# ML estimates (not first-principles results)

ML-r²SCAN gives a neutral vacancy on the oxygen sublattice in quadruple perovskite LaCu3Fe4O12 (O-rich limit) a defect formation enthalpy ΔH_f of 2.43 eV.
ML-r²SCAN predicts that a neutral vacancy on the selenium sublattice in Li3Zr4SbSe5S2 [R3m, #160] (Se-rich limit) has a defect formation enthalpy ΔH_f of 3.88 eV.